Surrogate-model predictions

Task: estimate the ML-predicted DFT-HSE06 result for the sulfur-iron pair (S<sub>O</sub>–Fe<sub>Al</sub>) in corundum (Al<sub>2</sub>O<sub>3</sub>) (remark: shallow levels aren't counted).
Answer: (2-/1-) double acceptor level above the valence band 7.41 eV

Q: What does ML-DFT-HSE06 give for the tellurium-silver pair (Te<sub>O</sub>–Ag<sub>Zr</sub>) in monoclinic ZrO<sub>2</sub> [P2<sub>1</sub>/c, No. 14] (remark: shallow levels aren't counted)?
A: The (1+/3+) transition level above the valence band is 1.37 eV.

Q: What does estimated DFT-HSE06 give for the nickel-zirconium pair (Ni<sub>i</sub>–Zr<sub>Mg</sub>) in magnesium oxide (MgO) (remark: shallow levels aren't counted)?
A: The (3+/4+) transition level above the valence band is 1.33 eV.

Task: estimate the ML-DFT-HSE06 result for the scandium-carbon pair (Sc<sub>Zn</sub>–C<sub>Te</sub>) in zinc telluride (ZnTe) (remark: shallow levels aren't counted).
Answer: (1-/1+) transition level above the valence band 0.05 eV

Task: estimate the estimated DFT-HSE06 result for the oxygen-selenium pair (O<sub>i</sub>–Se<sub>N</sub>) in gallium nitride (GaN) (remark: shallow levels aren't counted).
Answer: (1-/1+) transition level above the valence band 1.98 eV

Q: What does ML-estimated DFT-HSE06 give for the silicon-manganese pair (Si<sub>i</sub>–Mn<sub>i</sub>) in 4H-SiC [P6<sub>3</sub>mc, No. 186] (remark: shallow levels aren't counted)?
A: The (0/1+) donor level above the valence band is 2.3 eV.

Q: What does ML-estimated DFT-HSE06 give for Ga on As's site next to Sc on Ga's site in zinc-blende GaAs [F-43m] (remark: shallow levels aren't counted)?
A: The (1-/0) acceptor level above the valence band is 0.58 eV.

Task: estimate the surrogate DFT-HSE06 result for the sulfur-rhenium pair (S<sub>As</sub>–Re<sub>In</sub>) in CuAu-type InGaAs<sub>2</sub> (ordered alloy structure) (remark: shallow levels aren't counted).
Answer: (1+/2+) double donor level above the valence band 0.09 eV

Task: estimate the surrogate DFT-HSE06 result for P on O's site next to Ta on Hf's site in monoclinic HfO2 [P21/c] (remark: shallow levels aren't counted).
Answer: (6+/8+) transition level above the valence band 0.98 eV

Task: estimate the estimated DFT-HSE06 result for interstitial H next to interstitial K in β-Si3N4 [P63/m] (remark: shallow levels aren't counted).
Answer: (2-/0) transition level above the valence band 5.49 eV

Q: What does ML-DFT-HSE06 give for the gallium-silver pair (Ga<sub>Si</sub>–Ag<sub>Si</sub>) in Si (remark: shallow levels aren't counted)?
A: The (1-/0) acceptor level above the valence band is 0.66 eV.

Q: What does ML-DFT-HSE06 give for the iron-aluminum pair (Fe<sub>i</sub>–Al<sub>Si</sub>) in α-quartz SiO<sub>2</sub> [P3<sub>2</sub>21, No. 154] (remark: shallow levels aren't counted)?
A: The (1-/0) acceptor level above the valence band is 5.56 eV.

Task: estimate the estimated DFT-HSE06 result for the zirconium-sulfur pair (Zr<sub>Y</sub>–S<sub>O</sub>) in cubic Y<sub>2</sub>O<sub>3</sub> [Ia-3, No. 206] (remark: shallow levels aren't counted).
Answer: (1+/3+) transition level above the valence band 1.43 eV

Task: estimate the ML-estimated DFT-HSE06 result for the nitrogen-arsenic pair (N<sub>i</sub>–As<sub>N</sub>) in aluminum nitride (AlN) (remark: shallow levels aren't counted).
Answer: (1+/2+) double donor level above the valence band 1.62 eV

Q: What does ML-estimated DFT-HSE06 give for B on In's site next to Hf on In's site in InGaZnO4 [P2/m] (an ordered alloy) (remark: shallow levels aren't counted)?
A: The (1+/2+) double donor level above the valence band is 0.11 eV.

Q: What does surrogate DFT-HSE06 give for the silicon-gallium pair (Si<sub>Hf</sub>–Ga<sub>Zr</sub>) in hafnium zirconium oxide (HfZrO<sub>4</sub>) [Pc, No. 7] (ordered alloy structure) (remark: shallow levels aren't counted)?
A: The (1+/2+) double donor level above the valence band is 0.55 eV.